a-SiO2–Ru3Ti interface
functional: ML-r²SCAN
remark: a learned potential made the glass; this method failed a lab check
effective work function: 4.2 eV

Sc4Ge5 on 6H-SiC(000-1)
functional: ML-r²SCAN with HSE06 band edges
remark: this method failed a lab check
electron barrier: 1.1 eV

HfZr3Cu4 (Cm)
functional: ML-r²SCAN
shear modulus: 36 GPa

(401)-oriented Mn5S6 surface (No. 12)
functional: ML-r²SCAN
surface energy: 0.5 J/m2

CdSbAs (C2)
functional: ML-r²SCAN+rVV10
mean lattice thermal conductivity with one isotope of each element at 300 K by the Boltzmann equation in r2SCAN: 2.2 W/(m K)

(001)-oriented BaCu3O4 surface (No. 65)
functional: ML-r²SCAN
adsorption energy of H by r2SCAN: -0.4 eV

HfTa3Al3In4O9 (No. 2)
functional: ML-HSE06
estimated band gap: 0.0 eV

interface of In0.3125Ga0.6875As0.25Sb0.75 with GaAs0.1875Sb0.8125 grown on GaSb(001)
functional: ML-HSE06 + SOC
remark: this method failed a lab check
hole barrier from the first layer into the second: 0.0 eV

AgCu2AsS4 (I-42m), N on S's site
functional: ML-r²SCAN with HSE06 band edges
remark: further charges may be stable
transition level above valence band (0/-1): 0.2 eV

KRbP2Se3S3 (No. 5), T = 300 K
functional: ML-r²SCAN
isotopically pure lattice thermal conductivity: 0.4 W/(m K)

Sr0.65Si0.24Hf0.11O1.35 glass
functional: ML-r²SCAN with HSE06's shift
remark: a learned potential made the glass; this method failed a lab check
estimated Tauc gap: 5.1 eV

In(001)/1L-WSi2N4 contact
functional: ML-r²SCAN+rVV10 with HSE06 band edges
remark: this method failed a lab check
electron barrier: 0.9 eV

YRuRh2Ga4 (R-3m)
functional: ML-r²SCAN
plasma frequency: 3.8 eV

Ti4P3 on a SiGe(100) substrate
functional: ML-r²SCAN with HSE06 band edges
remark: this method failed a lab check
electron barrier: 0.6 eV

RaZr2Sc2O8 (Pm-3m), Zr vacancy
functional: ML-r²SCAN with HSE06 band edges
remark: further charges may be stable
transition level above valence band (+1/0): 1.2 eV

(103)-oriented BaMn2C2 surface (No. 139)
functional: ML-r²SCAN
surface energy: 1.0 J/m2